Mg2Ag5Au(1 1 0) slab in Pbam, orthorhombic | ML-DFT-r2SCAN | γ_surf: 1.02 J/m^2
Na3InAs2 in P-4m2, tetragonal | ML-DFT-r2SCAN | average linear thermal expansion coefficient at room temperature: 24.4 10⁻⁶/K
Sn4SbTl7(1 0 1) slab in Cm, monoclinic | ML-r²SCAN+rVV10 | γ_surf: 0.46 J/m^2
Ag3GeF9 in C2/c | ML-DFT-r2SCAN | hole effective mass mp*: 8.4 m_0
SrPd on amorphous SiO2 | ML-DFT-r2SCAN (remark: a learned potential made the glass) | rigid work of separation: 1.83 J/m^2
amorphous La47Sn11Sb15Te27 (at.%) | ML-r²SCAN+rVV10 (remark: a learned potential made the glass) | density ρ: 6.22 g/cm3
Ag2ZnSiS4 in I-4 | ML-r²SCAN, quasi-harmonic to first order | r2SCAN-calculated average linear thermal expansivity at room temperature: 7.6 10⁻⁶/K
fcc Pd, single tungsten impurity atom | ML-DFT-r2SCAN | E_sol relative to the pure solute element: -0.84 eV
Pd2B/diamond (110) metal-semiconductor junction | ML-r²SCAN with HSE06 band edges (remark: this method failed a lab check) | electron injection barrier: 4.26 eV
monolayer BiOCl on Ru(11-20) | ML-r²SCAN+rVV10 with HSE06 band edges (remark: this method failed a lab check) | electron injection barrier: -0.35 eV
Co/AlGaSb2 (001) metal-semiconductor junction | ML-DFT-r2SCAN | interfacial energy: 1.56 J/m^2
Cu3NiGa2O in Fd-3m, cubic, paired Ga-on-Ni and Ni-on-Ga antisites, charge: 0 | ML-DFT-r2SCAN | formation energy of a pair of neighbouring anti-site defects: 1.22 eV
RhPb2 on 3C-SiC(001) | ML-r²SCAN with HSE06 band edges (remark: this method failed a lab check) | electron injection barrier: 0.72 eV
amorphous Cu59N41 | ML-DFT-r2SCAN (remark: a learned potential made the glass) | formation energy relative to the pure elements: 0.49 eV per atom
Ca8Hf7As3P2 in Cm, monoclinic | ML-DFT-r2SCAN | formation energy per atom: -0.74 eV per atom
Sm/Ga2AsSb (110) metal-semiconductor junction | ML-r²SCAN with HSE06 band edges (remark: this method failed a lab check; 4f levels left out) | electron injection barrier: 0.09 eV
amorphous (ZnO)0.437(Al2O3)0.172(Ta2O5)0.152(SiO2)0.238 | ML-DFT-r2SCAN (remark: a learned potential made the glass) | DC dielectric constant: 10.8
Ba2Al(PO4)(OH)4 in Cc, monoclinic | ML-DFT-r2SCAN | formation energy per atom: -2.42 eV per atom
K4Hf5S12 in P-3m1, trigonal, neutral vacant sulfur site, under sulfur-rich conditions | ML-DFT-r2SCAN | energy of formation: 3.94 eV
film of K (110) on K-terminated cubic perovskite-structured KMgF3 (001) | ML-r²SCAN+rVV10 with HSE06 band edges | electron injection barrier: 2.23 eV
Ba4Ga2Te2S5 in P4/mbm, tetragonal, sulfur antisite on the tellurium site, growth conditions most conducive to defect formation | ML-r²SCAN+rVV10 with HSE06 band edges (remark: further charges may be stable) | defect formation energy with EF halfway between the VBM and CBM: 0.09 eV
Pa2HfO7 in R-3m, Pa and Hf on each other's sites, charge: 0 | ML-r²SCAN+U | formation energy of a pair of neighbouring anti-site defects: 0.07 eV
Gd3Co2Si2N3 in I4/mmm | ML-DFT-r2SCAN | shear modulus: 102 GPa
Ge3MoN6 in P1, triclinic | ML-DFT-r2SCAN | predicted VBM–CBM gap: 1.47 eV
amorphous W77Zr9Ta4Si10 (at.%, 1.848 g/cm3) | ML-r²SCAN+rVV10 (remark: a learned potential made the glass) | elastic modulus (E): 186 GPa
YTeO3(NO3) in Cmce, orthorhombic | ML-DFT-HSE06 | predicted VBM–CBM gap: 4.36 eV
amorphous Al11Ge18As10Te52Se9 (at.%) | ML-DFT-HSE06 (remark: a learned potential made the glass) | predicted band gap Eg excluding band-tail states: 1.49 eV
Li2GeVO5 in P4/nmm, tetragonal, at a temperature of 300 K | ML-DFT-r2SCAN | monoisotopic lattice thermal conductivity: 3.02 W m⁻¹ K⁻¹
NpOBr4 in I4/m | ML-r²SCAN+rVV10 | conduction-band effective mass: 5.8 m_0
crystalline Ni3Al/a-SiO2 gate stack | ML-DFT-r2SCAN (remark: a learned potential made the glass) | rigid work of separation: 0.70 J/m^2
Al13Fe6Si5Ge in R3m, rhombohedral | ML-DFT-r2SCAN | shear modulus: 84 GPa
Ta16B15 in C2, monoclinic, paired B-on-Ta and Ta-on-B antisites, charge: 0 | ML-DFT-r2SCAN | formation energy of a pair of neighbouring anti-site defects: 9.11 eV